HfTe2/1L-SnSe contact
functional: ML-r2SCAN+rVV10 with HSE06 band edges
remark: this method failed a lab check
n-type SBH: 1.4 eV

rhombohedral InTe (R-3m), S-for-Te substitution, growth conditions most conducive to defect formation
functional: ML-r2SCAN+rVV10 with HSE06 band edges
remark: further charges may be stable
formation energy ΔE_f with the Fermi level at the center of the bandgap: 0.2 eV